# Surrogate-model predictions

ML-DFT-r2SCAN run on Sr2Pd3Al9 (space group C2/c) finished: plasma frequency = 2.97 eV